* amorphous Si0.86Mg0.14O0.74N0.74: ML-r2SCAN with HSE06's shift (remark: a learned potential made the glass; this method failed a lab check) predicted E_Tauc 5.1 eV
* amorphous Se68Ti32: ML-r2SCAN with HSE06's shift (remark: a learned potential made the glass; this method failed a lab check) predicted E_Tauc 1.7 eV